Estimated by a model fitted to DFT

We ran estimated r2SCAN+rVV10 on the Pnma MoO3 (100)/F-43m DyNiSb (110) interface and found that its interfacial work of separation is 1.93 J m⁻².
We ran estimated r2SCAN+rVV10 on Tl (0001) on a BaF2 (111) substrate (remark: this method failed a lab check: a work of adhesion's change between two substrates) and found that its interfacial work of separation is 0.36 J m⁻².
When the P-3m1 Co2AlSi2 (0001)/Cmcm Hf3AlN (010) interface is calculated with estimated r2SCAN+rVV10, the interfacial work of separation is 4.19 J m⁻².
When the F-43m InAs (110)/Fddd InOF (101) interface is calculated with estimated r2SCAN+rVV10, the interfacial work of separation is 0.85 J m⁻².
When the Im-3m V (111)/F-43m SiC (100) interface is calculated with estimated r2SCAN+rVV10 (remark: this method failed a lab check: work of separation), the interfacial work of separation is 6.09 J m⁻².
When the P63mc InN (0001)B/R-3m BaNiF6 (11-20) interface is calculated with estimated r2SCAN+rVV10, the interfacial work of separation is 1.68 J m⁻².
We ran estimated r2SCAN+rVV10 on Cmc21 Si2N2O(100) on Pnma LaInO3(110) and found that its interfacial work of separation is 2.5 J m⁻².
We ran estimated r2SCAN+rVV10 on the P63/mmc LiO (10-10)/P-3m1 SrMg2N2 (0001) interface and found that its interfacial work of separation is 1.01 J m⁻².
We ran estimated r2SCAN+rVV10 on the I4/mcm Ta2Ni (101)/Imma MgB7 (010) interface (remark: this method failed a lab check: work of separation) and found that its interfacial work of separation is 4.45 J m⁻².
We ran estimated r2SCAN+rVV10 on the P42/n Zr3Si (100)/R3m MoS2 (0001) interface (remark: this method failed a lab check: work of separation) and found that its interfacial work of separation is 1.69 J m⁻².
When the Pnma IrGe (011)/Fm-3m LaN (100) interface is calculated with estimated r2SCAN+rVV10 (remark: this method failed a lab check: work of separation), the interfacial work of separation is 2.05 J m⁻².
When the Fm-3m AcH2 (111)/Pmmm KAuO2 (001) interface is calculated with estimated r2SCAN+rVV10 (remark: this method failed a lab check: work of separation), the interfacial work of separation is 0.1 J m⁻².
We ran estimated r2SCAN+rVV10 on the Pm-3m TmTl (100)/Fm-3m Ag (100) interface and found that its interfacial work of separation is 2.33 J m⁻².
When Pnnm PtGe2(110) on I-4 Zr3Te(101) is calculated with estimated r2SCAN+rVV10, the interfacial work of separation is 2.61 J m⁻².
When the Fm-3m PrH2 (111)/P-3m1 Ta2C (10-10) interface is calculated with estimated r2SCAN+rVV10, the interfacial work of separation is 2.95 J m⁻².
We ran estimated r2SCAN+rVV10 on P-421c Pd4Se(110) on P-6m2 WC(10-11) and found that its interfacial work of separation is 4.37 J m⁻².
We ran estimated r2SCAN+rVV10 on the I-4 Zr3Te (100)/I4/mmm VNi3 (001) interface and found that its interfacial work of separation is 3.49 J m⁻².
When R-3m RbHoSe2(10-14) on P-43m Cu3TaTe4(110) is calculated with estimated r2SCAN+rVV10, the interfacial work of separation is 0.5 J m⁻².
When the Fm-3m HoTe (100)/F-43m SiC (110) interface is calculated with estimated r2SCAN+rVV10 (remark: this method failed a lab check: work of separation), the interfacial work of separation is 1.66 J m⁻².
We ran estimated r2SCAN+rVV10 on the Fm-3m Rb2Te (110)/P-3m1 SrMg2N2 (10-11) interface and found that its interfacial work of separation is 0.33 J m⁻².
When the P-62m Pd2Si (0001)/P-6m2 TaN (10-11) interface is calculated with estimated r2SCAN+rVV10, the interfacial work of separation is 3.83 J m⁻².
When the I-4 Cu2ZnSnS4 (100)/I4/mmm K2HgO2 (001) interface is calculated with estimated r2SCAN+rVV10, the interfacial work of separation is 0.26 J m⁻².
We ran estimated r2SCAN+rVV10 on Ni(111) on W2B(101) (CuAl2 structure) (remark: this method has passed no lab check, and failed one on pairs that react) and found that its interfacial work of separation is 5.01 J m⁻².
When Ir(111) on N-ended TaN(0001) (tungsten carbide structure) is calculated with estimated r2SCAN+rVV10 (remark: this method has passed no lab check, and failed one on pairs that react), the interfacial work of separation is 2.52 J m⁻².
We ran estimated r2SCAN+rVV10 on the Pmmn Cu3Al (001)/C2/m As2Te3 (100) interface (remark: this method failed a lab check: work of separation) and found that its interfacial work of separation is 1.03 J m⁻².
We ran estimated r2SCAN+rVV10 on the Pnma Rb2ZnCl4 (001)/P-3m1 BaMg2Bi2 (10-11) interface and found that its interfacial work of separation is 0.36 J m⁻².
We ran estimated r2SCAN+rVV10 on the C2/m GaTe (20-1)/Fm-3m AgBr (110) interface and found that its interfacial work of separation is 0.32 J m⁻².
We ran estimated r2SCAN+rVV10 on the F-43m ZnS (110)/R-3m NaLuS2 (0001) interface and found that its interfacial work of separation is 0.26 J m⁻².
We ran estimated r2SCAN+rVV10 on the Pm-3m VTc (110)/P42/mnm CrO2 (101) interface and found that its interfacial work of separation is 3.93 J m⁻².
We ran estimated r2SCAN+rVV10 on Cmcm CrB(111) on P-3m1 La2O2S(01-11) (remark: this method failed a lab check: work of separation) and found that its interfacial work of separation is 1.53 J m⁻².
We ran estimated r2SCAN+rVV10 on the P3121 IrGe4 (10-11)/F-43m AlSb (100) interface (remark: this method failed a lab check: work of separation) and found that its interfacial work of separation is 1.31 J m⁻².
When Fm-3m Ag(110) on Pm-3m NdHg(110) is calculated with estimated r2SCAN+rVV10, the interfacial work of separation is 1.85 J m⁻².